Estimates, from a fitted model

# ML-estimated hardness [GPa]; ML-estimated melting point [K]; ML-estimated formation energy [eV per atom]; ML-estimated shear modulus [gigapascals]; ML-estimated thermal conductivity [W/(m K)]
Al4Sm3Sr2Rb3Te14 = 1.8 1230 -1.3 12.8 0.56
potassium cobalt oxide (K3CoO3) = 2.1 1056 -1.5 13.5 1.56
Ce4B3Pd9 = 5.2 1411 -0.70 36.7 6.8
europium yttrium boride (Eu0.02Y0.98B4) = 27 3046 -0.59 136 41.5
Bi1.67Sb0.33Pt = 5.0 1072 -0.34 35.7 5.8
cobalt chromium iron germanide (Co1.23Cr0.77FeGe) [#225] = 6.7 1467 -0.20 77 7.2
rubidium europium yttrium sulfide (RbEuYS3) = 2.0 1743 -2.2 26.2 1.82
AuSi2 = 6.9 1078 -0.03 48.5 16.2